Surrogate-model predictions

- Ibam Ba2ZnAs2(010) on a Cmc21 Ag2GeS3(110) substrate: surrogate r2SCAN+rVV10 work of separation 1.18 J/m²
- P-6m2 WC(11-20) on a P6/mmm CoSn(10-10) substrate: surrogate r2SCAN+rVV10 work of separation 3.67 J/m²
- Im-3m K(110) on Pnma TcP3(100): surrogate r2SCAN+rVV10 (remark: this method failed a lab check: work of separation) work of separation 1.07 J/m²
- P63/mmc Cr2AlC(0001) on a R3m InGaZnO4(11-20) substrate: surrogate r2SCAN+rVV10 (remark: this method failed a lab check: work of separation) work of separation 2.9 J/m²
- P42/mnm TaO2(101) on a Pnma Ru4Si3(010) substrate: surrogate r2SCAN+rVV10 work of separation 2.41 J/m²
- P63/mmc Pm(0001) on a Pm-3m ErMg(111) substrate: surrogate r2SCAN+rVV10 work of separation 2.07 J/m²
- Pa-3 CuS2(100) on a P-4m2 Ga2AsP(100) [zincblende (110)] substrate: surrogate r2SCAN+rVV10 (remark: this method failed a lab check: work of separation) work of separation 0.7 J/m²
- Pm-3m BaZrO3(110) on P42/nmc ZrO2(100): surrogate r2SCAN+rVV10 work of separation 1.59 J/m²
- P63/mmc Be(0001) on a Pm-3m ZrRh3(100) substrate: surrogate r2SCAN+rVV10 work of separation 4.84 J/m²
- Rh(001) in contact with RuB2(210): surrogate r2SCAN+rVV10 (remark: this method has passed no lab check, and failed one on pairs that react) work of separation 4.45 J/m²
- P4/nmm CaHBr(001) on a F-43m GaSb(100) substrate: surrogate r2SCAN+rVV10 work of separation 0.16 J/m²
- P4/mmm BaNb7O9(001) on a Pm-3m ThRh3(111) substrate: surrogate r2SCAN+rVV10 work of separation 1.75 J/m²
- Au(111) in contact with ZrSiO4(101): surrogate r2SCAN+rVV10 (remark: this method failed a lab check: a work of adhesion's change between two substrates) work of separation 0.9 J/m²
- Cmcm MgTi2O5(001) on a Pmc21 AlGaN2(100) [wurtzite (11-20)] substrate: surrogate r2SCAN+rVV10 work of separation 1.53 J/m²
- P63/mmc Ti2AlN(0001) on Fm-3m Na2S(111): surrogate r2SCAN+rVV10 (remark: this method failed a lab check: work of separation) work of separation 0.67 J/m²
- P63/mmc TiSe(10-10) on a Pnma TiB(001) substrate: surrogate r2SCAN+rVV10 work of separation 2.65 J/m²
- Fm-3m Rh(100) on an I4/mcm Nb5Si3(110) substrate: surrogate r2SCAN+rVV10 work of separation 5.32 J/m²
- Fe(110) on LaAlO3(11−20) (rhombohedral perovskite structure): surrogate r2SCAN+rVV10 (remark: this method failed a lab check: a work of adhesion's change between two substrates) work of separation 1.51 J/m²
- F-43m GaAs(111)B on a R-3m NaErS2(0001) substrate: surrogate r2SCAN+rVV10 work of separation 0.83 J/m²
- P-3m1 HfTe2(0001) on a Fm-3m K2S(110) substrate: surrogate r2SCAN+rVV10 (remark: this method failed a lab check: work of separation) work of separation 0.32 J/m²
- Mg(0001) in contact with 4H-type SiC(10−10): surrogate r2SCAN+rVV10 (remark: this method failed its lab check) work of separation 2.4 J/m²
- P-3m1 MgO2H2(0001) on a Pbca ZnSb(100) substrate: surrogate r2SCAN+rVV10 work of separation 0.2 J/m²
- Fm-3m ErSb(100) on a P4/nmm BiOBr(001) substrate: surrogate r2SCAN+rVV10 (remark: this method failed a lab check: work of separation) work of separation 0.37 J/m²
- P63/mmc Er(0001) on a Pm-3m YbPd(111) substrate: surrogate r2SCAN+rVV10 work of separation 2.81 J/m²
- Fm-3m Ag(110) on a P63/mcm Zr5Ge3(10-10) substrate: surrogate r2SCAN+rVV10 work of separation 2.69 J/m²
- Fddd RuAl2(101) on a P4/nmm BiOI(001) substrate: surrogate r2SCAN+rVV10 work of separation 0.37 J/m²
- Fd-3m Ti2C(110) on a P4/nmm LaOBr(001) substrate: surrogate r2SCAN+rVV10 (remark: this method failed a lab check: work of separation) work of separation 0.69 J/m²
- R-3m NaHF2(01-12) on a R-3m MgAl2Se4(0001) substrate: surrogate r2SCAN+rVV10 work of separation 0.21 J/m²
- Cmc21 ZrGeTe4(010) on a P21/c LaTaO4(100) substrate: surrogate r2SCAN+rVV10 work of separation 0.33 J/m²
- Au(001) in contact with Ti-terminated CaTiO3(010): surrogate r2SCAN+rVV10 (remark: this method failed a lab check: a work of adhesion's change between two substrates) work of separation 0.86 J/m²
- C2/m Sb2AsS2(20-1) on a Pnma SrH2(100) substrate: surrogate r2SCAN+rVV10 work of separation 0.46 J/m²
- Pm-3m Ti3AlC(100) on a P-6m2 InSe(0001) substrate: surrogate r2SCAN+rVV10 (remark: this method failed a lab check: work of separation) work of separation 1.6 J/m²